Approximate values from a learned model for real and hypothetical materials

Calculations on Mg2ZnSn3Sb3P3 in No. 9 with ML-r²SCAN yield an ε(0) of 14.4.
Calculations on CsPdF3 in No. 221 with ML-r²SCAN yield an ε(0) of 7.7.
Calculations on Cs3K2Na5S5 in No. 62 with ML-r²SCAN and r²SCAN+rVV10 yield an ε(0) of 8.4.
Calculations on ZnMg9O10 in No. 2 with ML-r²SCAN+U, with HSE06's ε∞ yield an ε(0) of 11.2.
With ML-r²SCAN, we obtain for barium selenite (BaSeO3) in No. 161 an ε(0) of 11.7.
With ML-r²SCAN, we obtain for Ti3Rh4In4 in No. 121 an ε(0) of 36.8.
With ML-r²SCAN, we obtain for BaSr2Te3O9 in No. 76 an ε(0) of 14.0.
With ML-r²SCANh, we obtain for Ba8CaSn7O16 in No. 1 an ε(0) of 16.5.
With ML-r²SCAN, we obtain for RbInSb4 in No. 5 an ε(0) of 14.2.
Calculations on CaMgMo2O8 in No. 13 with ML-r²SCANh yield an ε(0) of 12.2.
With ML-r²SCAN, we obtain for Zr3Sn4CO16 in No. 8 an ε(0) of 15.3.
Calculations on KAgMnSi4O10 in No. 148 with ML-r²SCAN+U and HSE06 yield an ε(0) of 6.7.
With ML-HSE, we obtain for Na2BaZr3O8 in No. 4 an ε(0) of 29.7.
Calculations on InVMoO7 in No. 2 with ML-r²SCAN+U, with HSE06's ε∞ yield an ε(0) of 9.6.
With ML-r²SCAN+U, we obtain for SnB2O4 in No. 60 an ε(0) of 13.8.
With ML-r²SCAN and r²SCAN+rVV10, we obtain for RbSnS3 in P-1 an ε(0) of 8.9.
With ML-r²SCAN+U, we obtain for CaMg30VO32 in P4/mmm an ε(0) of 9.4.
Calculations on Sc2SbS5 in C2 with ML-r²SCAN and r²SCAN+rVV10 yield an ε(0) of 24.2.
With ML-r²SCAN and HSE06, we obtain for La3FeGaSe7 in No. 173 an ε(0) of 18.7.
Calculations on CsLiGd2S4 in No. 63 with ML-r²SCAN+rVV10 and HSE06 yield an ε(0) of 12.1.
With ML-r²SCAN and r²SCAN+rVV10, we obtain for Ag2FeSiSe4 in P-3 an ε(0) of 11.2.
With ML-r²SCAN and r²SCAN+rVV10, we obtain for Sr2MgSb2 in Cmc21 an ε(0) of 14.4.
With ML-r²SCAN, we obtain for Ag8Al7BO16 in P1 an ε(0) of 9.2.
Calculations on Bi2SeS5 in No. 63 with ML-r²SCAN and r²SCAN+rVV10 yield an ε(0) of 59.3.